Rough figures, taken from calculations and perturbed at random

Q: What does approximate DFT-HSE06 give for the C-Sr pair (C_O–Sr_Hf) in m-HfO2?
A: The charge-state transition level (3-/4-) referenced to the VBM is 4.21 eV.